Estimated by a model fitted to DFT

a Be(0001) (P6_3/mmc)/GeTe(110) (Fm-3m) stack was studied in surrogate r2SCAN+rVV10 (remark: this method failed a lab check: work of separation), where its interface separation energy equals 0.75 J m⁻².
a NbAs(101) (I4_1md)/SrO2(001) (I4/mmm) stack was studied in surrogate r2SCAN+rVV10 (remark: this method failed a lab check: work of separation), where its interface separation energy equals 1.85 J m⁻².
Within surrogate r2SCAN+rVV10, Al(111) bonded to W-ended W2B(001) (remark: this method has passed no lab check, and failed one on pairs that react) is found to have a work of interfacial separation per unit area of 4.41 J m⁻².
Within surrogate r2SCAN+rVV10, a Ru2Si(001) (Pnma)/NbB(111) (Cmcm) stack is found to have an interface separation energy of 4.57 J m⁻².
Within surrogate r2SCAN+rVV10, a Te2O5(001) (P2_1)/Li3Sb(111) (Fm-3m) stack is found to have an interface separation energy of 1.29 J m⁻².
Within surrogate r2SCAN+rVV10, Pm-3m FeRh(100) on I4/mmm Mn2Au(110) is found to have an interface separation energy of 3.16 J m⁻².
a TiAl3(101) (I4/mmm)/TmNiSb(110) (F-43m) stack was studied in surrogate r2SCAN+rVV10 (remark: this method failed a lab check: work of separation), where its interface separation energy equals 2.53 J m⁻².
Within surrogate r2SCAN+rVV10, Pd(001) bonded to Pd2Si(11−21) (remark: this method has passed no lab check, and failed one on pairs that react) is found to have a work of interfacial separation per unit area of 3.64 J m⁻².